Machine-learning estimates, not calculations

P4/mmm NbIr(110) on Pm-3m MgAu(110) by surrogate r2SCAN+rVV10 -> work of separation 2.95 J m-2
P2_1/c MoO2 (010) grown on P6_3/mmc Co (10-10) by surrogate r2SCAN+rVV10 -> work of separation 2.05 J m-2
Fm-3m SrS(100) on Fm-3m CaO(100) by surrogate r2SCAN+rVV10 -> work of separation 0.47 J m-2
Pm-3m Ni3Si (110) grown on Cmcm FeAl6 (001) by surrogate r2SCAN+rVV10 -> work of separation 4.93 J m-2
Fm-3m YP (100) grown on P6_3/mmc Zn (0001) by surrogate r2SCAN+rVV10 -> work of separation 1.06 J m-2
P6_3/mmc NiSb (10-11) grown on I4/mmm Ba2SnO4 (001) by surrogate r2SCAN+rVV10 (remark: this method failed a lab check: work of separation) -> work of separation 0.94 J m-2
I4/mcm Ta5Si3(211) on R-3m YOF(01-12) by surrogate r2SCAN+rVV10 (remark: this method failed a lab check: work of separation) -> work of separation 1.49 J m-2
Pm-3m SrTl (111) grown on R32 Ni3Se2 (10-11) by surrogate r2SCAN+rVV10 -> work of separation 1.35 J m-2
Fd-3m YPt2 (110) grown on P2_1/c LaTaO4 (100) by surrogate r2SCAN+rVV10 (remark: this method failed a lab check: work of separation) -> work of separation 1.5 J m-2
F-43m ZnS (110) grown on I-42m Cu2ZnGeSe4 (001) by surrogate r2SCAN+rVV10 -> work of separation 0.45 J m-2
Ca (111) on MoB2 (01−12) (rhombohedral MoB2 structure) by surrogate r2SCAN+rVV10 (remark: this method has passed no lab check, and failed one on pairs that react) -> work of separation 2.36 J m-2
R-3c Ti2O3 (11-20) grown on I4_1/amd HfSiO4 (110) by surrogate r2SCAN+rVV10 (remark: this method failed a lab check: work of separation) -> work of separation 1.78 J m-2
Sr (001) on LaGaO3 (100) (orthorhombic perovskite structure) by surrogate r2SCAN+rVV10 (remark: this method failed a lab check: a work of adhesion's change between two substrates) -> work of separation 1.57 J m-2
I4/mcm Ta2Si (101) grown on R3m NiS (11-20) by surrogate r2SCAN+rVV10 -> work of separation 3.11 J m-2
R-3m RbDyS2(10-11) on P-3m1 CaZn2As2(10-11) by surrogate r2SCAN+rVV10 -> work of separation 0.63 J m-2
I4/m Ba2CaWO6 (101) grown on R-3 CrCl3 (0001) by surrogate r2SCAN+rVV10 -> work of separation 0.38 J m-2